CsNi2F5 (cesium nickel fluoride) (#74), calculated at 300 K
functional: ML-r2SCAN
lattice thermal conductivity κl in the c direction: 1.5 W/m-K

Li2LaAl2Si2 (lithium lanthanum aluminum silicide) (#166)
functional: ML-r2SCAN
ρ: 3.2 g/cm³

Rb4CaNp3O12 (Im-3m)
functional: ML-r²SCAN shifted to the HSE06 gap
estimated E_onset − Eg: 0.65 eV

NiZr(BO3)2 (R-3)
functional: ML-r²SCAN+U
DOS effective mass md* of the conduction band: 10 m0